Estimates from a network trained on simulations for known or invented materials:

When Ia-3 Sc2O3(100) deposited on Pmn21 Ag3PSe4(110) is calculated with ML-r2SCAN+rVV10 with HSE06 band edges, the valence offset (film less substrate) is -2.0 eV. When ordered Y3VFe3Sn4.5Ge1.5Pd2 (P4mm) is calculated with ML-r2SCAN, the predicted band gap is 0.0 eV. We ran ML-r2SCAN+U on CrVO4 (Cmcm) (at 300 K) and found that its isotopically pure lattice thermal conductivity is 29 W/(m K). We ran ML-r2SCAN with HSE06's shift on amorphous As41S12Te47 (remark: a learned potential made the glass; this method failed a lab check) and found that its predicted Tauc gap is 0.8 eV. We ran ML-r2SCAN on the (11-20) face of P2ZrTe (P-3m1) and found that its adsorption energy of H by r2SCAN is -0.3 eV. We ran ML-r2SCAN on a learned potential's paths on N_i migration in Sc3SbN2 (P63/mmc) (path: the easiest) and found that its migration barrier is 0.9 eV. When TiIn7Co2Ni14S24 (Cm) is calculated with ML-r2SCAN, the bulk modulus is 80 GPa. When Mo2SiAs (P-6m2) is calculated with ML-PBEsol, the predicted band gap is 0.0 eV. We ran ML-r2SCAN on LuYTeO6 (P-31c) and found that its bulk modulus is 149 GPa. We ran ML-r2SCAN+rVV10 on a film of P-31m Ta2N(11-2-1) on Fm-3m Co2FeAl(111) (remark: this method failed a lab check) and found that its work of separation is 4.7 J/m². When amorphous Ge30S35Se10Sn25 is calculated with ML-r2SCAN+rVV10 (remark: a learned potential made the glass), the formation energy is -0.2 eV/atom. We ran ML-r2SCAN+rVV10 on the (010) face of RhSI (Pca21) and found that its ionization energy is 5.5 eV. We ran ML-r2SCAN on the (110) face of LiNiU2S5 (Cmc21) and found that its adsorption energy of OH by r2SCAN is -1.0 eV. We ran ML-r2SCAN+rVV10 on Pd(111) on top of Al-terminated Ti3AlC2(0001) (remark: this method failed a lab check) and found that its work of separation is 4.6 J/m². We ran an ML model of a dielectric-dependent hybrid+SOC on the interface of K0.5Na0.5Ta0.25Nb0.75O3 with CaSnO3 grown on SrTiO3(001) (remark: this method failed a lab check) and found that its hole barrier from the first layer into the second is 0.7 eV. We ran ML-r2SCAN on dilute-limit Pt incorporation in Mn (P4132) and found that its heat of solution from its element is -1.3 eV. We ran ML-r2SCAN on the (110) face of Hf2CrZn2 (P4/mbm) and found that its surface energy is 2.0 J/m2. When ZnAsPIr2PdRh2 (I4/mmm) is calculated with ML-r2SCAN, the predicted band gap is 0.0 eV. When the (001) face of Re2Ir3Al (Cmmm) is calculated with ML-r2SCAN, the surface energy is 2.8 J/m2. When Pu2MnVS6 (P21/c) is calculated with ML-HSE06, the predicted band gap is 0.6 eV. We ran ML-r2SCAN with HSE06 band edges on PdCu3 on GaAs(001) (remark: this method failed a lab check) and found that its electron barrier is 0.7 eV. When ZrSi on AlN(0001) is calculated with ML-r2SCAN, the interface energy is 2.3 J/m². When C13H10FeO5 (P-1) is calculated with ML-r2SCAN+rVV10, the energy of formation is -0.3 eV/atom. We ran ML-HSE06+SOC on the interface of In0.3125Al0.6875As0.5Sb0.5 with ZnS1−xSex (x = 0.5) grown on GaAs(001) (remark: this method failed a lab check) and found that its electron barrier from the first layer into the second is 0.0 eV. We ran ML-r2SCAN on Si and V on each other's sites in VSiP (Pnma) (charge: 0) and found that its energy to exchange two nearby atoms is 4.2 eV. We ran ML-r2SCAN on La7As2Se2 (Imm2) and found that its bulk modulus is 54 GPa. When amorphous Si0.72Hf0.28OxNy (N/(N+O) = 0.13) is calculated with ML-r2SCAN+rVV10 (remark: a learned potential made the glass), the density is 4.2 g/cm³. When the (101) face of Re3GeAs6 (I4/mmm) is calculated with ML-RPBE, the adsorption energy of H by RPBE is -0.3 eV. We ran ML-r2SCAN+rVV10 with HSE06 band edges on Fm-3m NaCl(100) deposited on P3121 GaPO4(10-10) and found that its valence offset (film less substrate) is 2.6 eV. When Pd5ZnAs (P4/mmm) is calculated with ML-HSE06, the predicted band gap is 0.0 eV. When ErTa(CN)8·4H2O (P4/nmm) is calculated with ML-r2SCAN+rVV10, the bulk modulus is 43 GPa. We ran ML-r2SCAN+rVV10 with HSE06 band edges on Zr(0001) on WO3(010) (monoclinic tungsten trioxide structure) and found that its electron barrier is 0.0 eV.